Machine-learning estimates, not calculations

Q: What does surrogate HSE06 give for Cu on Zn's site next to K on Zn's site in wurtzite ZnO?
A: The defect-pair binding energy for Cu_Zn(+1) + K_Zn(-1) → Cu_Zn–K_Zn(0) is 0.75 eV.

Task: estimate the surrogate HSE06 result for the Cd_Al-Li_i pair in sapphire (Al2O3).
Answer: binding energy (positive if they attract) (Fermi level at mid-gap) 0.64 eV

Q: What does ML-estimated HSE06 give for a nearest-neighbor pair of Lu substituting for Hf and substitutional Al on the Hf sublattice in monoclinic HfO2?
A: The complex binding energy with E_F at the host's own trapped hole's level is 1.02 eV.

Q: What does ML-HSE06 give for the O_i defect adjacent to S on the O sublattice in monoclinic Ga2O3?
A: The pair binding energy at total charge +5 is 1.26 eV.

Q: What does surrogate HSE06 give for a nearest-neighbor pair of an oxygen atom at an interstitial site and an iron interstitial in ZrSiO4 in I41/amd (remark: shallow levels aren't counted)?
A: The transition level above valence band (+2/+1) is 1.87 eV.

Task: estimate the surrogate r2SCAN result for C migration by the interstitial mechanism in InP in F-43m (zinc-blende, charge +4).
Answer: rate-limiting migration barrier 1.78 eV

Q: What does surrogate HSE06 give for N at an O site beside substitutional Ge on the Hf sublattice in HfZrO4 in Pc (an ordered alloy)?
A: The binding energy (positive if they attract) (Ge_Hf(-2) + N_O(-1) → Ge_Hf–N_O(-3)) is -0.36 eV.

Task: estimate the estimated HSE06 result for Mg substituting for Si paired with Mg at a site normally held by Si at nearest-neighbour distance in sinoite (Si2N2O).
Answer: binding energy, neutral complex from neutral partners 2.17 eV

Q: What does ML-estimated HSE06 give for Te migration by the vacancy mechanism in CaF2 in Fm-3m (fluorite-type, on F's site, paired with a vacancy of F, charge -2)?
A: The kinetic barrier to long-range diffusion is 3.06 eV.

Task: estimate the ML-estimated HSE06 result for the Te_N substitutional defect in the first coordination shell of B occupying one Ga site in wurtzite GaN (remark: shallow levels aren't counted).
Answer: E(+3/+2) − E_VBM 0.09 eV

Task: estimate the surrogate HSE06 result for interstitial C and the Sc-on-C substitution on neighbouring sites in 4H-SiC (remark: shallow levels aren't counted).
Answer: ε(-1/-2) measured down from the conduction band edge 0.04 eV

Q: What does estimated HSE06 give for a nearest-neighbor pair of a Sb atom occupying a Si site and a N_O substitution in alpha-quartz SiO2 (remark: shallow levels aren't counted)?
A: The depth of the 0/-2 level below the CBM is 1.48 eV.

Q: What does ML-predicted HSE06 give for the nearest-neighbour pair of interstitial Co and a single Li interstitial in zinc-blende GaAs in F-43m (remark: shallow levels aren't counted)?
A: The thermodynamic +2/0 level above the valence band is 1.26 eV.

Q: What does surrogate HSE06 give for substitutional P on the Ge site and the Ag_Si substitutional defect side by side in zinc-blende SiGe in F-43m (an ordered alloy)?
A: The binding energy (positive if they attract) (Fermi level at mid-gap) is 1.07 eV.

Q: What does ML-estimated HSE06 give for a nearest-neighbor pair of tungsten on the hafnium site and magnesium replacing a hafnium atom in hafnon, HfSiO4 (remark: shallow levels aren't counted)?
A: The charge transition level (-4/-5) below the conduction band minimum is 0.17 eV.

Task: estimate the ML-estimated HSE06 result for the nearest-neighbour configuration of one N atom in place of a host S atom and a single Sn atom replacing Mo in 2H-MoS2 (remark: shallow levels aren't counted).
Answer: 0/-1 level relative to the VBM 0.01 eV

Task: estimate the estimated HSE result for a pair made of vanadium on a lattice site and interstitial K in diamond cubic elemental silicon in Fd3̄m, #227 (remark: shallow levels aren't counted).
Answer: transition level ε(2+/+) measured from the VBM 0.2 eV

Task: estimate the estimated HSE06 result for a Cr interstitial next to an extra, interstitial H atom in germanium (remark: shallow levels aren't counted).
Answer: thermodynamic +1/0 level above the valence band 0.43 eV

Task: estimate the ML-predicted HSE06 result for Se substituting for P paired with one Si atom in place of a host Ga atom at nearest-neighbour distance in cubic GaP (remark: shallow levels aren't counted).
Answer: +2/0 level below the conduction band minimum 0.23 eV

Q: What does ML-predicted HSE06 give for a complex of a K atom occupying an Al site and interstitial Mn in rhombohedral LaAlO3?
A: The complex binding energy for total charge -3 is 0.01 eV.

Q: What does surrogate HSE06 give for Ca at a site normally held by Y with F at an interstitial site as its nearest neighbour in bixbyite Y2O3?
A: The binding energy (Fermi level at mid-gap) is -0.12 eV.

Q: What does surrogate HSE06 give for a complex of F in place of one O atom and La at a Ge site in hexagonal GeO2 (remark: shallow levels aren't counted)?
A: The ε(+1/0) referenced to the valence band edge is 1.27 eV.

Task: estimate the surrogate HSE06 result for Ba on Zr's site next to Cl on O's site in monoclinic ZrO2.
Answer: binding energy (Fermi level at the conduction band's bottom) 0.78 eV

Task: estimate the surrogate r2SCAN result for the Mo interstitial [+3] in InGaAs2 (ordered zinc-blende).
Answer: migration energy 1.2 eV

Q: What does ML-HSE06 give for La substituting for Al immediately neighbouring Mg at a site normally held by Al in w-AlN?
A: The reaction energy gain for La_Al(0) + Mg_Al(-1) → La_Al–Mg_Al(-1) is 0 eV.

Task: estimate the estimated r2SCAN result for the +5 state of interstitial W in rutile SnO2.
Answer: kinetic barrier to long-range diffusion 1.45 eV

Q: What does surrogate HSE06 give for a nearest-neighbor pair of a Sn atom occupying a Cd site and Nb on the Cd site in zinc-blende CdTe?
A: The binding energy for E_F pinned at the valence band's top is -0.39 eV.

Task: estimate the ML-predicted HSE06 result for selenium migration by the vacancy mechanism in Si3N4 in P63/m (β-phase, on N's site, paired with a vacancy of N, charge 0).
Answer: energy barrier for diffusion (excluding formation) 5.23 eV

Task: estimate the surrogate HSE06 result for P on Sc's site next to S on O's site in bixbyite Sc2O3.
Answer: stabilization energy of the pair in P_Sc(0) + S_O(0) → P_Sc–S_O(0) 1.35 eV

Task: estimate the ML-predicted HSE06 result for interstitial Mn and the Na_W substitutional defect side by side in bulk 2H-WSe2.
Answer: binding energy (positive if they attract) (between neutral defects) 4.2 eV

Task: estimate the ML-predicted HSE06 result for the first-neighbour pair formed by substitutional Mg on the La site and substitutional S on the O site in hexagonal La2O3 in P-3m1 (remark: shallow levels aren't counted).
Answer: transition level above valence band (+3/+1) 1.89 eV

Q: What does ML-estimated HSE06 give for a complex of substitutional Mg on the C sublattice and substitutional Se on the C sublattice in diamond?
A: The binding energy associated with Mg_C(-1) + Se_C(+2) → Mg_C–Se_C(+1) is 4.51 eV.